crystal & symmetry & case & method & remark & result \\
\hline
Sm$_3$ScGa$_7$N$_{11}$ & R$\bar{3}$m & - & ML-r2SCAN+rVV10 & 4f levels left out & estimated band gap 1.20 eV \\
amorphous Te$_{0.56}$S$_{0.37}$Sb$_{0.07}$ & - & - & ML-r2SCAN+rVV10 & a learned potential made the glass & formation energy 0.08 eV/atom \\
amorphous Fe$_{0.54}$Co$_{0.32}$Ba$_{0.14}$ & - & - & ML-r²SCAN & a learned potential made the glass & density 6.74 g/cm³ \\
(0001)-oriented Hf$_4$C$_3$Br$_2$ surface & P$\bar{3}$m1 & - & ML-r2SCAN+rVV10 & - & work function 4.04 eV \\
(110)-oriented Ga$_2$S$_3$ surface & Imm2 & from the bulk band edges & ML-HSE06 & - & ionization energy 6.70 eV \\
amorphous SiO$_2$/HfO$_2$ stack with an oxide layer whose cations are 75% actinium and 25% holmium & - & - & ML-r²SCAN & a learned potential made the glass; this method failed a lab check; the HfO2 is largely crystalline & threshold shift -0.538 V \\
Cd$_3$SeS$_2$ & Cc & neutral S vacancy defect, S-rich & ML-r2SCAN+rVV10 & - & formation energy 3.01 eV \\
film of Nb(110) on BeAl$_2$O$_4$(100) & - & - & ML-r2SCAN+rVV10 with HSE06 band edges & - & electron barrier 4.35 eV \\